formula, symmetry, theory, interband ε2 at 5 eV
Zr4Ir3P, Pm, ML-r2SCAN, 12.7
Ru3IrNiCrBe4, Pmmm, ML-r2SCAN, 8.13
N5PtAl6, Immm, ML-r2SCAN, 4.05
Al4HfMg, P6/mmm, ML-r2SCAN, 7.62
La3IrAu3, R-3, ML-r2SCAN, 7.34
Sr2Ir5InB2, P4/mbm, ML-r2SCAN, 8.7
YTa6Si3Ni9Ru2, P63/mmc, ML-r2SCAN, 10.3
Ba2GaBiSb, Pmmn, ML-r2SCAN+rVV10, 7.05